{"formula": "manganese palladium nitride Mn3PdN", "sg": "P-4m2", "xc": "ML-r2SCAN", "product of resistivity and mean free path [×10⁻¹⁶ Ω m²]": 23.3}
{"formula": "Lu5Si3B", "sg": "P63/mcm", "xc": "ML-r2SCAN", "product of resistivity and mean free path [×10⁻¹⁶ Ω m²]": 22.6}
{"formula": "Ba2ScZrAg2", "sg": "Ibam", "xc": "ML-r2SCAN", "product of resistivity and mean free path [×10⁻¹⁶ Ω m²]": 28.2}
{"formula": "Ca9MgSc3CdAg12", "sg": "Cmmm", "xc": "ML-r2SCAN", "product of resistivity and mean free path [×10⁻¹⁶ Ω m²]": 14.9}
{"formula": "Ag4S2F", "sg": "Cmcm", "xc": "ML-r2SCAN", "product of resistivity and mean free path [×10⁻¹⁶ Ω m²]": 34.9}
{"formula": "iridium niobium telluride Ir2NbTe6", "sg": "P-31m", "xc": "ML-r2SCAN+rVV10", "product of resistivity and mean free path [×10⁻¹⁶ Ω m²]": 28.7}
{"formula": "Ba2Zn2In4CuPd2", "sg": "P4/mmm", "xc": "ML-r2SCAN", "product of resistivity and mean free path [×10⁻¹⁶ Ω m²]": 16.0}
{"formula": "BaPd2Al3 intermetallic", "sg": "Cmcm", "xc": "ML-r2SCAN", "product of resistivity and mean free path [×10⁻¹⁶ Ω m²]": 21.0}
{"formula": "Cu3Mn3S8", "sg": "R-3m", "xc": "ML-r2SCAN", "product of resistivity and mean free path [×10⁻¹⁶ Ω m²]": 34.7}
{"formula": "ScTi2Al3 intermetallic", "sg": "Imma", "xc": "ML-r2SCAN", "product of resistivity and mean free path [×10⁻¹⁶ Ω m²]": 19.0}
{"formula": "platinum zinc bismuth antimonide Pt7ZnBi2Sb2", "sg": "I4/mmm", "xc": "ML-r2SCAN", "product of resistivity and mean free path [×10⁻¹⁶ Ω m²]": 14.8}
{"formula": "La6Nb2Al18Ag intermetallic", "sg": "P3m1", "xc": "ML-r2SCAN+rVV10", "product of resistivity and mean free path [×10⁻¹⁶ Ω m²]": 33.4}